Estimates for ideal, clean interfaces

ML-estimated r²SCAN+rVV10 gives a film of P4/mmm CoPt (101) on R-3m RbTbSe2 (11-20) (remark: this method failed a lab check: work of separation) a work of separation W_sep of 1.5 J/m^2.
ML-estimated r²SCAN+rVV10 gives a film of P63/mcm Ti5Si3 (10-10) on Fd-3m Ca2Ta2O7 (110) (remark: this method failed a lab check: work of separation) a work of separation W_sep of 1.75 J/m^2.
ML-estimated r²SCAN+rVV10 predicts that a film of Fm-3m Ni (110) on C2/m BiSe2 (100) (remark: this method failed a lab check: work of separation) has a work of separation W_sep of 2.72 J/m^2.
ML-estimated r²SCAN+rVV10 predicts that Fddd Ag2SeO4(001) on Fd-3m ZnGa2O4(111) has a work of separation W_sep of 1.57 J/m^2.